Approximate values: calculated results with some random noise added.

Going by approximate r²SCAN, the E(−/2−) - E_VBM for O-site C next to Zr-site Ca (C_O–Ca_Zr) in monoclinic zirconium dioxide (P2_1/c) should be about 3.0 eV.
Approximate r2SCAN (VASP, relaxed) E_seg (bulk → site) for As for Si in the film (site 7, with 4 Ti, 2 Ge and 2 Si as neighbours) at a contact of amorphous Ti0.33(Si,Ge)0.67 on Si0.5Ge0.5, sample 4: -0.89 eV.
The E_CBM - E(−/3−) for Ti-site Mg next to Ti-site Sc (Mg_Ti–Sc_Ti) in tetragonal STO (I4/mcm) (remark: sensitive to the host's soft mode; the perfect host can distort, which the reference lacks; Mg_Ti–Sc_Ti(-1) has rearranged away from the named sites; the host may rearrange around Mg_Ti–Sc_Ti(-1)), according to approximate HSE06, is about 2.83 eV.
Based on approximate r2SCAN+rVV10, the work of adhesion W_adh for rigid separation for the Re(0001)–ML GeSe interface (remark: the sheet didn't stay whole) is estimated at about 2.7 J m⁻².
This section concerns Si-site P at the junction of amorphous Zr0.50Si0.50 with Si (sample no. 2, layer 2, site no. 2, local environment: 1 Zr, 4 Si), whose change in electron barrier height (ΔΦB,n) in approximate r2SCAN (VASP, unrelaxed, k points: 4) is -0.3 eV.
With the approximate PBE0 functional, the pairing energy (S_O^•• + Ta_Hf^• → (S_O-Ta_Hf)^•••, positive means attraction) for O-site S next to Hf-site Ta (S_O–Ta_Hf) in monoclinic hafnia (P2_1/c) (remark: a level of S_O–Ta_Hf may be missing) works out to -0.38 eV.
The approximate dielectric-dependent hybrid with spin–orbit coupling number for the Ec(β-AlGaO3) - Ec(β-Al0.75Ga1.25O3) of β-Al0.75Ga1.25O3/β-AlGaO3 on β-AlGaO3(010) is 0.12 eV.
Going by approximate HSE06, the metastable E(−/2−) - E_VBM for a missing Zr atom next to interstitial H (V_Zr–H_i) in HfZrO4 (HZO) (Pc, an ordered alloy) should be 1.64 eV.
What does approximate HSE06 give for the E_CBM - E(+/0) of C-site O (O_C) in 4H-silicon carbide (P6_3mc)? about 0.87 eV.
What does approximate HSE06 give for the pairing energy (neutral pair from neutral constituents, positive means attraction) of Ge-site Si next to a missing O atom (Si_Ge–V_O) in α-quartz germania (P3_121)? about -1.20 eV.
Using approximate r²SCAN, we find that the E(2+/+) - E_VBM for Y-site Zr next to a missing O atom (Zr_Y–V_O) in cubic yttria (Ia-3) is about 3.62 eV.
For the InP0.3125As0.6875–Al0.25In0.75P heterointerface on InP(001), the Ev(InAs0.6875P0.3125) - Ev(In0.75Al0.25P) expected from approximate HSE06 with spin–orbit coupling is about 0.43 eV.
For the Schottky barrier Φp of crystalline VWN2 on amorphous Al2O3 (remark: a learned potential made the glass; doubtful), approximate r2SCAN with HSE06 band edges yields 4.78 eV.
With approximate r2SCAN+rVV10 with HSE06 band edges, the Ec(ZrS3) - Ec(Sb2Te2Se) for ZrS3 on Sb2Te2Se is about -0.19 eV.
If you need the E(+/0) - E_VBM for Ga-site Hf next to O-site N (Hf_Ga–N_O) in monoclinic gallium(III) oxide, approximate PBE0 gives about 1.8 eV.
Approximate r2SCAN (Ansatz, relaxing) grain boundary segregation energy per defect for the Ir Σ3(111) GB with H interstitials at sites 2 and 3 in a 2× supercell: -0.6 eV.
For Pa-3 CuS2(100) on P4/mmm TiAl(110), we find the approximate r2SCAN+rVV10 separation work to be 3.50 J m⁻².
